Values estimated by a neural network for materials that may not exist:

With ML-r2SCAN with HSE06 band edges, we obtain for the V3Ge/Ge (001) metal-semiconductor junction (remark: this method failed a lab check) an electron barrier of 0.6 eV.
With ML-r2SCAN with HSE06 band edges, we obtain for the LaPd3/GaN (0001) metal-semiconductor junction (remark: this method failed a lab check) an electron barrier of 1.0 eV.
With ML-r2SCAN with HSE06 band edges, we obtain for the LaCu2/AlGaAs2 (110) metal-semiconductor junction (remark: this method failed a lab check) an electron barrier of 0.8 eV.
With ML-r2SCAN with HSE06 band edges, we obtain for Ti2N on ZnS(110) (remark: this method failed a lab check) an electron barrier of 1.2 eV.